Machine-learning estimates, not calculations

Compound  Method  Remark  Result
Pd₄Se (001) [P4̄2₁c]/ThNi₂ (101̄0) [P6/mmm] interface  ML-r²SCAN+rVV10  -  interface separation energy 3.99 J/m²
NbPd₃ (112) [I4/mmm]/W (110) [Im3̄m] interface  ML-r²SCAN+rVV10  -  interface separation energy 4.69 J/m²
Mg (101̄0) [P6₃/mmc]/Ni₃P (110) [I4̄] interface  ML-r²SCAN+rVV10  -  interface separation energy 2.28 J/m²
HfW₂ (111) [Fd3̄m]/SrMg₂Sb₂ (0001) [P3̄m1] interface  ML-r²SCAN+rVV10  this method failed a lab check: work of separation  interface separation energy 2.69 J/m²
PrH₂ (111) [Fm3̄m]/Au (111) [Fm3̄m] interface  ML-r²SCAN+rVV10  -  interface separation energy 2.1 J/m²
ScS (100) [Fm3̄m]/GaF₃ (101̄4) [R3̄c] interface  ML-r²SCAN+rVV10  this method failed a lab check: work of separation  interface separation energy 1.73 J/m²
P63/mmc Os(0001) on Pca21 HfO2(110)  ML-r²SCAN+rVV10  this method failed a lab check: work of separation  interface separation energy 2.04 J/m²
CaCrO₄ (101) [I4₁/amd]/Ca₃BiN (110) [Pm3̄m] interface  ML-r²SCAN+rVV10  -  interface separation energy 1.57 J/m²
WSi₂ (101) [I4/mmm]/Ba₂HfS₄ (110) [I4/mmm] interface  ML-r²SCAN+rVV10  this method failed a lab check: work of separation  interface separation energy 1.1 J/m²
RuO₂ (100) [P4₂/mnm]/KYS₂ (101̄4) [R3̄m] interface  ML-r²SCAN+rVV10  this method failed a lab check: work of separation  interface separation energy 1.18 J/m²
TaS₂ (0001) [P6₃/mmc]/Nb (110) [Im3̄m] interface  ML-r²SCAN+rVV10  -  interface separation energy 2.95 J/m²
TaSi₂ (0001) (C40 structure)–Ni (001) interface  ML-r²SCAN+rVV10  this method has passed no lab check, and failed one on pairs that react  work of interfacial separation per unit area 5.15 J/m²
Fm-3m Cu(100) on Fd-3m LaPt2(100)  ML-r²SCAN+rVV10  -  interface separation energy 2.94 J/m²
Nb₃Se₄ (101̄0) [P6₃/m]/Mo (100) [Im3̄m] interface  ML-r²SCAN+rVV10  -  interface separation energy 2.52 J/m²
NbTe₂ (201̄) [C2/m]/NbB₂ (0001) [P6/mmm] interface  ML-r²SCAN+rVV10  -  interface separation energy 2.16 J/m²
Sc₂C (011̄1) [P3̄m1]/GaN (110) [F4̄3m] interface  ML-r²SCAN+rVV10  this method failed a lab check: work of separation  interface separation energy 2.78 J/m²
I-42d CuInS2(101) on P42/mnm GeO2(110)  ML-r²SCAN+rVV10  -  interface separation energy 1 J/m²
CoPt (001) [P4/mmm]/FeAl₃Si₂ (001) [Pbcn] interface  ML-r²SCAN+rVV10  -  interface separation energy 4.82 J/m²
Pbam Bi2Al4O9(001) on I4/mmm KrF2(101)  ML-r²SCAN+rVV10  -  interface separation energy 0.24 J/m²
I4/mmm In(110) on Pm-3m CsHgF3(100)  ML-r²SCAN+rVV10  this method failed a lab check: work of separation  interface separation energy 1.35 J/m²
Ti₃Al (0001) [P6₃/mmc]/LiZn (111) [Fd3̄m] interface  ML-r²SCAN+rVV10  -  interface separation energy 2.1 J/m²
I4/mcm Pt3Ge(211) on P63/mmc Nb2GaC(0001)  ML-r²SCAN+rVV10  -  interface separation energy 5.11 J/m²
P63/mmc TaS2(0001) on P63mc MgTe(10-10)  ML-r²SCAN+rVV10  this method failed a lab check: work of separation  interface separation energy 0.44 J/m²
NbSi₂ (0001) [P6₂22]/InSb (111)A [F4̄3m] interface  ML-r²SCAN+rVV10  this method failed a lab check: work of separation  interface separation energy 1.63 J/m²
LaCuO₃ (011̄2) [R3̄c]/Er₂O₂Se (0001) [P3̄m1] interface  ML-r²SCAN+rVV10  this method failed a lab check: work of separation  interface separation energy 1.59 J/m²
Pt (111) [Fm3̄m]/Ag₂SeO₄ (111) [Fddd] interface  ML-r²SCAN+rVV10  this method failed a lab check: work of separation  interface separation energy 1.25 J/m²
Mg (101̄1) [P6₃/mmc]/CoSn₂ (101) [I4/mcm] interface  ML-r²SCAN+rVV10  -  interface separation energy 1.47 J/m²
Pnma SrSnO3(001) on Pbam Bi2Al4O9(010)  ML-r²SCAN+rVV10  -  interface separation energy 0.64 J/m²
Im-3m Ta(110) on Pm-3m TaIr3(111)  ML-r²SCAN+rVV10  -  interface separation energy 5.67 J/m²
BiOCl (001) (matlockite structure)–NiAl (110) interface  ML-r²SCAN+rVV10  this method failed a lab check: a work of adhesion's change between two substrates  work of interfacial separation per unit area 0.28 J/m²
HfMo₂ (100) [Fd3̄m]/Cu₂CdSiTe₄ (001) [I4̄2m] interface  ML-r²SCAN+rVV10  this method failed a lab check: work of separation  interface separation energy 2.67 J/m²
Hf₃AlN (010) [Cmcm]/La₂O₃ (0001) [P3̄m1] interface  ML-r²SCAN+rVV10  this method failed a lab check: work of separation  interface separation energy 2.04 J/m²